In0.25Al0.75As0.1875Sb0.8125/InGaAs (In content 50%), (001) orientation, at the in-plane lattice constant of InP
functional: ML-HSE06 with spin–orbit coupling
remark: this method failed a lab check
electron barrier from the first layer into the second: -0.88 eV

InAlP (In content 87.5%)/In0.625Ga0.375As0.25P0.75, (001) orientation, at the in-plane lattice constant of GaAs
functional: ML-HSE06 with spin–orbit coupling
remark: this method failed a lab check
electron barrier from the first layer into the second: -0.12 eV

Zn0.75Mg0.25S0.125Se0.875/AlGaAs (Al content 81.25%), (001) orientation, at the in-plane lattice constant of GaP
functional: ML-HSE06 with spin–orbit coupling
remark: this method failed a lab check
electron barrier from the first layer into the second: -0.12 eV

zinc selenide/AlGaAs (Al content 37.5%), (110) orientation, at the in-plane lattice constant of Ge
functional: ML-HSE06 with spin–orbit coupling
remark: this method failed a lab check
electron barrier from the first layer into the second: 0.30 eV

InAlAs (In content 56.25%)/GaAsP (P content 25%), (001) orientation, at the in-plane lattice constant of In0.9375Ga0.0625P
functional: ML-HSE06 with spin–orbit coupling
remark: this method failed a lab check
electron barrier from the first layer into the second: -0.06 eV

In0.75Ga0.25As0.875P0.125/InGaP (In content 93.75%), (110) orientation, at the in-plane lattice constant of InP
functional: ML-HSE06 with spin–orbit coupling
remark: this method failed a lab check
electron barrier from the first layer into the second: 0.29 eV

InGaP (In content 81.25%)/In0.5Al0.5As0.5Sb0.5, (001) orientation, at the in-plane lattice constant of Al0.5Ga0.5As0.25Sb0.75
functional: ML-HSE06 with spin–orbit coupling
remark: this method failed a lab check
electron barrier from the first layer into the second: 0.47 eV

In0.5Ga0.5As/Cd0.375Mg0.625S0.4375Se0.5625 on InP(001)
functional: ML-HSE06 with spin–orbit coupling
remark: this method failed a lab check
electron barrier from the first layer into the second: 0.60 eV

In0.625Ga0.375As0.6875P0.3125/Al0.9375Ga0.0625P0.625Sb0.375, (001) orientation, at the in-plane lattice constant of AlAs0.6875Sb0.3125
functional: ML-HSE06 with spin–orbit coupling
remark: this method failed a lab check
electron barrier from the first layer into the second: 0.44 eV

In0.0625Al0.9375As/Si0.125Ge0.84375Sn0.03125 on Ge(001)
functional: ML-HSE06 with spin–orbit coupling
remark: this method failed a lab check
electron barrier from the first layer into the second: -0.01 eV

ZnCdSe (Zn content 43.75%)/CdSeTe (Te content 18.75%), (001) orientation, at the in-plane lattice constant of In0.5625Al0.4375As
functional: ML-HSE06 with spin–orbit coupling
remark: this method failed a lab check
electron barrier from the first layer into the second: -0.19 eV

In0.0625Al0.9375As0.6875P0.3125/In0.1875Al0.8125P on GaAs(001)
functional: ML-HSE06 with spin–orbit coupling
remark: this method failed a lab check
electron barrier from the first layer into the second: -0.18 eV

Ge/Zn0.375Cd0.625S0.625Se0.375 on Ge(001)
functional: ML-HSE06 with spin–orbit coupling
remark: this method failed a lab check
electron barrier from the first layer into the second: -0.32 eV

Zn0.1875Cd0.8125Se/Al0.875Ga0.125P on GaP(110)
functional: ML-HSE06 with spin–orbit coupling
remark: this method failed a lab check
electron barrier from the first layer into the second: 0.64 eV

Hg0.1875Mg0.8125S0.4375Se0.1875Te0.375/ZnCdTe (Zn content 50%), (001) orientation, at the in-plane lattice constant of CdTe
functional: ML-HSE06 with spin–orbit coupling
remark: this method failed a lab check
electron barrier from the first layer into the second: 0.26 eV

InGaAs (In content 81.25%)/InAsP (P content 75%), (001) orientation, at the in-plane lattice constant of InP
functional: ML-HSE06 with spin–orbit coupling
remark: this method failed a lab check
electron barrier from the first layer into the second: 0.32 eV